Surrogate-model predictions

the Al (001)/scheelite-structured CaMoO4 (001) interface was studied in surrogate r2SCAN+rVV10 (remark: this method failed a lab check: a work of adhesion's change between two substrates), where its interfacial work of separation equals 0.9 J m-2. Within surrogate r2SCAN+rVV10, MgRh2O4 (100) grown on InGaAs2 (001) [zincblende (100)] is found to have an interfacial work of separation of 3.1 J m-2. Ti6O (10-10) grown on MgCN2 (01-12) was studied in surrogate r2SCAN+rVV10 (remark: this method failed a lab check: work of separation), where its interfacial work of separation equals 1.3 J m-2. HfN (100) grown on LaScO3 (001) was studied in surrogate r2SCAN+rVV10 (remark: this method failed a lab check: work of separation), where its interfacial work of separation equals 2.3 J m-2. the TiAl (101)/rock salt-structured TaC (110) interface was studied in surrogate r2SCAN+rVV10 (remark: this method has passed no lab check, and failed one on pairs that react), where its interfacial work of separation equals 4.4 J m-2. Within surrogate r2SCAN+rVV10, Hf5Te4 (110) grown on MgTe (10-10) (remark: this method failed a lab check: work of separation) is found to have an interfacial work of separation of 0.8 J m-2. Within surrogate r2SCAN+rVV10, Dy (10-11) grown on TiSb2 (110) is found to have an interfacial work of separation of 2.5 J m-2. Within surrogate r2SCAN+rVV10, Pm-3m TlCl(100) on I-4 Cu2ZnGeTe4(001) is found to have an interfacial work of separation of 0.3 J m-2.